# Approximate values from a learned model (not simulated directly)

In₀.₅₆₂₅Al₀.₁₂₅Ga₀.₃₁₂₅As/InGaAs (25% In), coherently strained to (001)-oriented InP by ML-HSE06 + spin-orbit coupling (remark: this method failed a lab check) -> valence band offset ΔEv (positive if lower in In₀.₂₅Ga₀.₇₅As) -0.15 eV
V₆Ga₁₁Ni₃ in Cccm by ML-r2SCAN meta-GGA -> predicted band gap 0.00 eV